Estimates for ideal, clean interfaces

At the surrogate r²SCAN+rVV10 level, InS(010) covered by Fe(111) (remark: this method failed a lab check: work of separation) shows a work of separation of 2.51 J/m².
According to surrogate r²SCAN+rVV10, Sn₂S₃(001) covered by cubic BN(110) has a work of separation of 0.37 J/m².